Formula; Space group; System; Functional; E_f [eV]
Sm3Se3Bi4; I-43d; neutral V_{Se} defect, at the Se-rich extreme; ML-r2SCAN+rVV10; 3.17
AuTl2Rb3S4; P2_1/m; neutral V_{S} defect, at the S-rich extreme; ML-r2SCAN; 1.17
K2N4O3; Pca2_1; neutral V_{K} defect, at the K-rich extreme; ML-r2SCAN+rVV10; 4.27
Rb2KCs3Sb3Cl15; P2_1/c; neutral V_{K} defect, at the K-rich extreme; ML-r2SCAN+rVV10; 4.86
C9H17PO6; P2_1; neutral V_{H} defect, at the H-rich extreme; ML-r2SCAN+rVV10; 1.63
Ag2GaBS4; I-4; neutral Ag vacancy, Ag-rich; ML-r2SCAN+rVV10; 0.76
NbBa2; R-3m; neutral V_{Nb} defect, at the Nb-rich extreme; ML-r2SCAN+rVV10; 1.08
Sn3InSr; I4mm; neutral V_{Sr} defect, at the Sr-rich extreme; ML-r2SCAN; 2.26
RhCo9Fe7Se2S4; Pm; neutral V_{S} defect, at the S-rich extreme; ML-r2SCAN; 2.20
AlTa3C2 MAX phase; -; neutral V_{Al} defect, at the Al-rich extreme; ML-r2SCAN; 3.05
Tb4C2N; R-3m; neutral N vacancy, N-rich; ML-r2SCAN; 3.81
ZnSn3Ca4; Pmm2; neutral V_{Zn} defect, at the Zn-rich extreme; ML-r2SCAN; 0.81
ZnTiMgGeO6; P6_3; neutral V_{O} defect, at the O-rich extreme; ML-r2SCAN+rVV10; 4.26
SnGa4SrSe12; P4/m; neutral V_{Se} defect, at the Se-rich extreme; ML-r2SCAN; 0.88
AgY4F3; Im-3m; neutral V_{F} defect, at the F-rich extreme; ML-r2SCAN; 5.22
Ga2Zn3Cu4; R-3m; neutral V_{Ga} defect, at the Ga-rich extreme; ML-r2SCAN+rVV10; 0.76
CdBeSeO; Pm; neutral V_{Be} defect, at the Be-rich extreme; ML-r2SCAN+rVV10; 5.26
Zr2HfHoC4; R3m; neutral V_{C} defect, at the C-rich extreme; ML-r2SCAN; -0.14
Y4GaSnO; Cmcm; neutral Sn vacancy, Sn-rich; ML-r2SCAN; 3.69
W2Se; C2/m; neutral V_{W} defect, at the W-rich extreme; ML-r2SCAN; 1.18
Al2CrOs3Pd6; I4/mcm; neutral Pd vacancy, Pd-rich; ML-r2SCAN; 1.55
Au2Co3; R-3; neutral V_{Co} defect, at the Co-rich extreme; ML-r2SCAN; 0.89
Au3Si; Pm-3m; neutral V_{Au} defect, at the Au-rich extreme; ML-r2SCAN; -0.09
double perovskite UMgBa2O6; -; neutral V_{U} defect, at the U-rich extreme; ML-r2SCAN; 16.02
PdP2; P21/c; neutral Pd vacancy, Pd-rich; ML-r2SCAN; 3.37
BeCu4Hf; F-43m; neutral V_{Cu} defect, at the Cu-rich extreme; ML-r2SCAN; 1.37
PtNi2Sc; Pmn2_1; neutral V_{Ni} defect, at the Ni-rich extreme; ML-r2SCAN; 0.93
CaFe4Sb2O24Se4; P-1; neutral V_{O} defect, at the O-rich extreme; ML-r2SCAN+rVV10; 1.39
ordered CdSe0.5S0.5; I-42d; neutral V_{Se} defect, at the Se-rich extreme; ML-r2SCAN; 2.97
MgScInS4; Imma; neutral S vacancy, S-rich; ML-r2SCAN+rVV10; 2.82
Fe2Ir2Sr3NaO12; P4_2/n; neutral V_{O} defect, at the O-rich extreme; ML-r2SCAN; 2.48
Pd6Ga2InNb5; P4/mmm; neutral V_{Pd} defect, at the Pd-rich extreme; ML-r2SCAN; 1.79